Zr2RuIn (space group P2/m); ML-r2SCAN; Drude plasma energy ħΩ_p 3.4 eV
interface of LaAlₓIn₁₋ₓO₃ (x = 0.25) with KₓNa₁₋ₓSbO₃ (x = 0.5), coherently strained to (001)-oriented KNbO₃; an ML model of a dielectric-dependent hybrid with spin–orbit coupling (remark: this method failed a lab check); barrier height for holes going from LaAl₀.₂₅In₀.₇₅O₃ to K₀.₅Na₀.₅SbO₃ 0.6 eV
Sc₃ZrH₄S₂ (space group P3m1, trigonal); ML-r2SCAN; resistivity ρ at 300 K 33 μΩ-cm
interface of Al₀.₆₂₅Ga₀.₃₇₅As₀.₄₃₇₅Sb₀.₅₆₂₅ with InAs, coherently strained to (001)-oriented InAs; ML-HSE06 with spin–orbit coupling (remark: this method failed a lab check); barrier height for holes going from Al₀.₆₂₅Ga₀.₃₇₅As₀.₄₃₇₅Sb₀.₅₆₂₅ to InAs 0.2 eV
BaFe₃Ge₂ (101̄1) (space group P6₃/mmc, hexagonal); an ML model of the study of adsorption in HSE06+D4 (starting from r2SCAN's structures); HSE06-D4 adsorption energy of CO -1.9 eV
NdN(100) (Fm3̄m)/CaMg₂Sb₂(0001) (P3̄m1) heterostructure; ML-r2SCAN+rVV10 with HSE06 band edges (remark: 4f levels left out); barrier height for holes going from NdN to CaMg₂Sb₂ -0.8 eV
amorphous Co₈₀Zr₁₂Nb₈ (at.%); ML-r2SCAN (remark: a learned potential made the glass); ΔEf 0.0 eV/atom
Ac4Zr5Pt9 (space group I4/mmm); ML-PBEsol; bulk modulus B 110 GPa
Ba₂CuAsP (space group Pmmn, orthorhombic); ML-HSE06; predicted band gap 0.0 eV
YGaTiGeO₆ (space group P1, triclinic); ML-r2SCAN; clamped-ion dielectric permittivity ε(∞) 4.8
ZnFe₆Ni₁₃Ag₂ (101̄1) (space group R3̄m, rhombohedral); ML-r2SCAN; E_vac − EF 4.4 eV
Zn2GeS4 (space group I-4); ML-r2SCAN+rVV10, without spin-orbit coupling, over all directions; average electron effective mass 0.3 mₑ